Q: What does ML-r²SCAN and HSE06 give for In2NiO5 (space group C2/m)?
A: The static ε_r is 12.2.

Task: estimate the ML-DFT (r2SCAN) result for SnCoNb half-Heusler.
Answer: hole eff. mass 1.31 m_e

Q: What does ML-DFT (r2SCAN) give for Sc2O2Se (space group P-3m1)?
A: The static ε_r is 17.7.

Task: estimate the ML-r²SCAN with HSE06 band edges result for Nb3Pt on ZnO(0001) (remark: this method failed a lab check).
Answer: n-type barrier height -0.68 eV

Q: What does ML-r²SCAN+rVV10 give for C8H6Se4 (space group P-1)?
A: The ΔH_f is 0.10 eV atom⁻¹.

Q: What does ML-r²SCAN and HSE06 give for WSnSr2O6 (space group I4/m)?
A: The clamped-ion dielectric permittivity ε(∞) is 4.75.

Task: estimate the ML-r²SCAN+rVV10 result for ZrRh2Rb2S6 (space group C2/m).
Answer: effective mass of electrons 1.03 m_e

Task: estimate the ML-r²SCAN with HSE06's shift result for a-Ga13Ge37Te50 (remark: a learned potential made the glass; this method failed a lab check).
Answer: predicted Tauc gap energy E_T 0.50 eV

Q: What does ML-r²SCAN with HSE06's shift give for a-ZrBOxNy (Zr:B = 88:12, O:N = 75:25) (remark: a learned potential made the glass; this method failed a lab check)?
A: The predicted Tauc gap energy E_T is 3.57 eV.

Task: estimate the ML-DFT (r2SCAN) result for TiV5Si3Pt5 (space group C2).
Answer: α_V/3 at 300 K 7.6 ×10⁻⁶ K⁻¹

Task: estimate the ML-DFT (r2SCAN) result for Sc3As (space group P42/n).
Answer: ΔH_f -0.84 eV atom⁻¹

Q: What does ML-DFT (r2SCAN) give for C18H14N4O2S (space group P-1) (evaluated at temperature T = 300 K)?
A: The phonon thermal conductivity of the isotopically pure crystal is 1.58 W/(m·K).

Task: estimate the ML-DFT (r2SCAN) result for the (13-1) surface of Zr3TiSn4O12 (space group Pm).
Answer: ionization potential 5.48 eV

Q: What does ML-DFT (r2SCAN) give for Ta2La2Ca2SbO12 (space group P-1)?
A: The clamped-ion dielectric permittivity ε(∞) is 4.52.

Q: What does ML-DFT (r2SCAN) give for the (112) surface of MoFe2B4 (space group Immm)?
A: The E_vac − E_F is 4.85 eV.

Task: estimate the ML-DFT (r2SCAN) result for the neutral Co vacancy (V_Co) in Co7Y8 (space group P21/c) (Co-rich regime).
Answer: energy of formation 0.50 eV

Task: estimate the ML-hybrid DFT (HSE06) result for interstitial Tl (Tl_i) in corundum-type Tl2O3 (remark: further charges may be stable).
Answer: (+/0) donor level above the valence band 0.71 eV

Task: estimate the ML-DFT (r2SCAN) result for a (0001)-oriented surface of ZrMg6F12 (space group R-3).
Answer: surface formation energy 0.39 J/m²

Q: What does ML-r²SCAN+rVV10 with HSE06 band edges give for the KF(100)/RbNdS2(0001) heterojunction, lattice match 2 (remark: 4f levels left out)?
A: The valence band discontinuity ΔE_v (positive if higher in KF) is -4.31 eV.

Task: estimate the ML-DFT (r2SCAN) result for ordered K0.5Li0.5TaO3 (space group P4/mmm).
Answer: predicted band-gap energy 2.72 eV

Task: estimate the ML-r²SCAN with HSE06's shift result for a-Ti0.56Hf0.33Si0.11O2 (remark: a learned potential made the glass; this method failed a lab check).
Answer: predicted Tauc gap energy E_T 4.20 eV

Q: What does ML-r²SCAN+rVV10 give for Pnma TiSi(110) on P4/mmm MnPd(110) (remark: this method failed a lab check)?
A: The work of separation is 2.90 J/m².

Task: estimate the ML-r²SCAN+rVV10 result for a-Si0.62Hf0.38O2 (remark: a learned potential made the glass).
Answer: formation energy per atom -3.21 eV atom⁻¹

Q: What does ML-HSE06 with spin–orbit coupling give for In0.4375Ga0.5625As0.5625P0.4375/In0.6875Al0.3125As on In0.25Ga0.75As(001) (remark: this method failed a lab check)?
A: The valence band discontinuity ΔE_v (positive if higher in In0.4375Ga0.5625As0.5625P0.4375) is -0.16 eV.